These calculated values have been blurred a little, so none is exact.

System: S on C's site next to interstitial H in 4H-SiC (P63mc) (remark: S_C–H_i(+3) is lower with its parts further apart); functional: approximate HSE06; metastable (+3/+2) charge transition level below the CBM: about 1.6 eV.
For Mn migration by the vacancy mechanism in W (Im-3m, bcc, on W's site, paired with a vacancy of W), the migration barrier in all three dimensions at the approximate r²SCAN level of theory is about 1.9 eV.
Entry for trigonal SrMg<sub>2</sub>N<sub>2</sub> (0001) deposited on cubic Ag<sub>2</sub>MoO<sub>4</sub> (111): approximate r2SCAN+rVV10 with HSE06 band edges valence band offset of the film with respect to the substrate = 2.1 eV.
According to approximate r2SCAN+rVV10, the interfacial work of separation for CuAu(101) on TaN(001) (rock salt structure) equals 2.42 J m-2.
At the approximate r2SCAN+rVV10 with HSE06 band edges level, the valence band offset of the film with respect to the substrate for orthorhombic GeS (100) deposited on cubic perovskite RbCaF<sub>3</sub> (100) is about 3.56 eV.
The short answer is that the approximate HSE06 interface segregation energy with respect to a bulk-like site in GaAs for a substitutional Zn impurity (Ga or In site) at the In<sub>0.25</sub>Ga<sub>0.75</sub>As/GaAs(001) interface (1.56 × 10¹⁴ atoms per square centimeter) is about -0.2 eV.
